Machine-learning estimates, not calculations

## cubic Pd(100)/hexagonal Ti2AlC(0001)
ML-predicted r2SCAN+rVV10 results
W_sep: 5.83 J/m²

## cubic Co2MnGa(110)/trigonal Si3N4(10-10)
ML-predicted r2SCAN+rVV10 results
remark: this method failed a lab check: work of separation
W_sep: 2.63 J/m²

## I41md TaP(103) on R-3m Bi3Se4(0001)
ML-predicted r2SCAN+rVV10 results
W_sep: 0.78 J/m²

## cubic HfRu(110)/hexagonal LaGa2(10-12)
ML-predicted r2SCAN+rVV10 results
W_sep: 2.57 J/m²

## SnSe(100) (Pnma)/orthorhombic RuAl2(001)
ML-predicted r2SCAN+rVV10 results
W_sep: 1.15 J/m²

## cubic Nb(110)/orthorhombic ZnAs(010)
ML-predicted r2SCAN+rVV10 results
remark: this method failed a lab check: work of separation
W_sep: 2.53 J/m²

## orthorhombic TaB(010)/tetragonal Zr3Te(110)
ML-predicted r2SCAN+rVV10 results
W_sep: 4.81 J/m²

## tetragonal HgI2(001)/tetragonal AlGaAs2(100) [zincblende (110)]
ML-predicted r2SCAN+rVV10 results
W_sep: 0.19 J/m²

## hexagonal Ru(10-10)/orthorhombic PdGe(111)
ML-predicted r2SCAN+rVV10 results
W_sep: 4.05 J/m²

## NiGe(011)–Y(0001) interface
ML-predicted r2SCAN+rVV10 results
remark: this method has passed no lab check, and failed one on pairs that react
W_sep: 3.25 J/m²

## cubic V3Si(100)/rhombohedral Bi(01-12)
ML-predicted r2SCAN+rVV10 results
W_sep: 2.26 J/m²

## tetragonal CoPt(001)/tetragonal TaTe4(100)
ML-predicted r2SCAN+rVV10 results
W_sep: 1.85 J/m²

## Fm-3m Co2MnGe(110) on Pnma YScO3(001)
ML-predicted r2SCAN+rVV10 results
remark: this method failed a lab check: work of separation
W_sep: 2.13 J/m²

## cubic Al(100)/orthorhombic Ru5Si3(110)
ML-predicted r2SCAN+rVV10 results
W_sep: 4.13 J/m²

## hexagonal TaSi2(0001)/orthorhombic KO(111)
ML-predicted r2SCAN+rVV10 results
remark: this method failed a lab check: work of separation
W_sep: 2.27 J/m²

## cubic Cu(110)/cubic Mo3Ga(111)
ML-predicted r2SCAN+rVV10 results
W_sep: 4.16 J/m²

## R-3m NaHoS2(0001) on R-3 CrGeTe3(0001)
ML-predicted r2SCAN+rVV10 results
W_sep: 0.27 J/m²

## hexagonal LaZn5(0001)/tetragonal BiOCl(001)
ML-predicted r2SCAN+rVV10 results
remark: this method failed a lab check: work of separation
W_sep: 0.5 J/m²

## Rh(001) on IrO2(101) (rutile structure)
ML-predicted r2SCAN+rVV10 results
remark: this method has passed no lab check, and failed one on pairs that react
W_sep: 3.36 J/m²

## B-terminated ScB2(0001)–Bi(0001) interface
ML-predicted r2SCAN+rVV10 results
remark: this method has passed no lab check, and failed one on pairs that react
W_sep: 1.57 J/m²

## B-terminated Ta2B(001)–Cu(111) interface
ML-predicted r2SCAN+rVV10 results
remark: this method has passed no lab check, and failed one on pairs that react
W_sep: 3.68 J/m²

## Pm-3m FeRh(100) on Pmn21 WTe2(001)
ML-predicted r2SCAN+rVV10 results
W_sep: 1.56 J/m²

## tetragonal Pt3Ge(112)/cubic KMgF3(110)
ML-predicted r2SCAN+rVV10 results
remark: this method failed a lab check: work of separation
W_sep: 0.54 J/m²

## hexagonal Ti3SiC2(0001)/monoclinic HfZrO4(001) [ferroelectric hafnia (100)]
ML-predicted r2SCAN+rVV10 results
remark: this method failed a lab check: work of separation
W_sep: 3.27 J/m²

## cubic Rh(111)/hexagonal Pd2Si(11-21)
ML-predicted r2SCAN+rVV10 results
W_sep: 4.23 J/m²

## Pm-3n Mo3Ga(111) on P63/mmc Pt2Si3(0001)
ML-predicted r2SCAN+rVV10 results
W_sep: 4.33 J/m²

## tetragonal HfO2(001)/tetragonal BaSrTi2O6(110) [perovskite (100)]
ML-predicted r2SCAN+rVV10 results
W_sep: 1.55 J/m²

## tetragonal SrNb4O6(001)/hexagonal AuSn(10-10)
ML-predicted r2SCAN+rVV10 results
W_sep: 1.08 J/m²

## tetragonal TiAl3(112)/hexagonal AlN(10-10)
ML-predicted r2SCAN+rVV10 results
remark: this method failed a lab check: work of separation
W_sep: 2.33 J/m²

## I41/amd BaCu2O2(100) on P-3m1 La2O3(0001)
ML-predicted r2SCAN+rVV10 results
W_sep: 0.84 J/m²

## hexagonal Ru(0001)/cubic FeCo(110)
ML-predicted r2SCAN+rVV10 results
W_sep: 5.26 J/m²

## cubic ZrRu(111)/tetragonal Y2BiO2(101)
ML-predicted r2SCAN+rVV10 results
W_sep: 2.27 J/m²